# Estimates from a network trained on simulations

crystal	space group	method	plasma frequency [eV]
Y5ZnGa2	I4/mcm	ML-r²SCAN	1.78
ZnIr4V5	P4/mmm	ML-r²SCAN	4.64
CaGd8Ge16Pt7	Immm	ML-r²SCAN	2.40
AlW5Ta6	Immm	ML-r²SCAN	4.16
Be3Mn	Pm-3m	ML-r²SCAN	5.45
Os5TaZr2B2	P4/mbm	ML-r²SCAN	2.77
Ga6Ni6Hf	Immm	ML-r²SCAN	3.41
ScAg2Sn	Cmcm	ML-r²SCAN	3.64
RhGa8Zn2Sc3C3	C222	ML-r²SCAN	3.34
PdNbTiHf	P4mm	ML-r²SCAN	4.54
Ga5OsSc6	Cmmm	ML-r²SCAN	2.64
Pt16Ni3CuGaMg3Y3	P2/m	ML-r²SCAN	3.33